Formula, Space group, System, Theory, Result
Ca3LaO4, Pm-3m, (210) surface, ML-RPBE, RPBE adsorption energy of H -0.58 eV
Pt5AlSi, P4/mmm, "neutral point defect V_Si, Si-rich conditions", ML-r2SCAN, defect formation enthalpy ΔHf 4.02 eV